Learned estimates of DFT results for real and hypothetical materials:

With ML-r2SCAN, we obtain for YOGe4 [No. 51] a bulk elastic modulus of 84 GPa.
With ML-r²SCAN with hybrid band edges, we obtain for the amorphous strontium tellurate/gallium nitride heterojunction (remark: a learned potential made the glass; this method failed a lab check) a conduction band step from GaN to SrTeO4 of 1.30 eV.
With ML-r²SCAN with HSE06 band edges, we obtain for Hf_Pd in PbHf2PdO8 [No. 14] (remark: further charges may be stable) an acceptor ionization energy (0/−) of 2.46 eV.
With ML-HSE06 + SOC, we obtain for the GaP0.4375As0.5625–AlP0.625As0.375 heterointerface (substrate: In0.3125Ga0.6875P(001)) (remark: this method failed a lab check) a valence band step from AlAs0.375P0.625 to GaAs0.5625P0.4375 of 0.66 eV.
Calculations on the (0001) face of Ti4NC2 [No. 194] with ML-r2SCAN yield a γ_surf of 2.18 J m⁻².
With an ML model of the study of adsorption in HSE06+D4 (starting from r²SCAN's structures), we obtain for the (11-2) face of Hf2Nb3C4 [No. 12] a HSE06+D4 adsorption energy of hydrogen of -0.96 eV.
Calculations on BaIn(BO3)F2 [P63/m] with ML-r2SCAN yield a rigidity modulus of 32.6 GPa.
With ML-r²SCAN+rVV10, we obtain for a two-layer SiAs slab (remark: this method failed a lab check) a work of adhesion of 0.257 J m⁻².